Surrogate-model predictions

compound; method; remark; work of separation [J/m²]
Pm-3n Nb3Te(111) on P3121 IrGe4(0001); estimated r2SCAN+rVV10; -; 3.7
Cmcm YGe(001) on Pm-3m TlCl(100); estimated r2SCAN+rVV10; this method failed a lab check: work of separation; 0.87
C2/m NbTe2(20-1) on P-4m2 InGaSb2(100) [zincblende (110)]; estimated r2SCAN+rVV10; this method failed a lab check: work of separation; 0.31
palmierite-type Ba3P2O8(0001)/palmierite-type Sr3V2O8(0001) interface; estimated r2SCAN+rVV10; -; 1.44
face-centered cubic Pd(100)/B32 LiGa(100) interface; estimated r2SCAN+rVV10; -; 3.65
trigonal NiTe2(0001)/α-Ga(100) interface; estimated r2SCAN+rVV10; -; 0.72
face-centered cubic Au(111)/trigonal ThCu2P2(0001) interface; estimated r2SCAN+rVV10; this method failed a lab check: work of separation; 1.6
monoclinic Nb2Se(001)/FeSi-type PdGa(100) interface; estimated r2SCAN+rVV10; -; 1.42
Im-3m K(110) on R-3c GaF3(01-12); estimated r2SCAN+rVV10; this method failed a lab check: work of separation; 1.51
cubic YPo(100)/orthorhombic CaBr2(100) interface; estimated r2SCAN+rVV10; this method failed a lab check: work of separation; 0.35
Fm-3m SrCl2(111) on F-43m CdS(110); estimated r2SCAN+rVV10; -; 0.36
P-62m TaN(10-11) on Fm-3m Co2MnSi(110); estimated r2SCAN+rVV10; -; 3.01
trigonal Sc2C(0001)/hexagonal MoTe2(0001) interface; estimated r2SCAN+rVV10; this method failed a lab check: work of separation; 1.57
orthorhombic TlF3(101)/cubic Si(111) interface; estimated r2SCAN+rVV10; -; 3.63
rhombohedral Sb2TeSe2(0001)/rhombohedral TlErS2(0001) interface; estimated r2SCAN+rVV10; -; 0.24
body-centered cubic Ta(110)/cubic Cu3NbSe4(110) interface; estimated r2SCAN+rVV10; this method failed a lab check: work of separation; 1.92
hexagonal Nb5N6(10-10)/tetragonal BaO2(001) interface; estimated r2SCAN+rVV10; this method failed a lab check: work of separation; 3.72
orthorhombic CdP2(100)/orthorhombic Y3TaO7(010) interface; estimated r2SCAN+rVV10; -; 0.69
cubic SrMg(110)/trigonal Pr2O2S(0001) interface; estimated r2SCAN+rVV10; this method failed a lab check: work of separation; 0.83
hexagonal Zr5Al3C(10-11)/hexagonal MoS2(0001) interface; estimated r2SCAN+rVV10; this method failed a lab check: work of separation; 1.25
Fm-3m Al(111) on P63/mmc MnAs(10-11); estimated r2SCAN+rVV10; -; 1.83
Ca(111) on B-ended VB2(0001) (aluminium diboride structure); estimated r2SCAN+rVV10; this method has passed no lab check, and failed one on pairs that react; 3.28
tetragonal Nb5Ge3(110)/cubic Mo3Si(110) interface; estimated r2SCAN+rVV10; -; 4.89
cubic SrTl(100)/tetragonal SnO2(110) interface; estimated r2SCAN+rVV10; this method failed a lab check: work of separation; 2.5